Compound; Symmetry; Theory; Predicted E_g [eV]
trigonal Ag25Bi3O18; P-3, trigonal; ML-DFT (r2SCAN); 0.10
hexagonal ordered Mg0.5Cd0.5O; P63/mmc, hexagonal; ML-DFT (r2SCAN); 1.63
Zr3Ti2Sn3; P63/mcm; ML-DFT (r2SCAN); 0.00
SrSiH; R3m; ML-DFT (r2SCAN); 0.60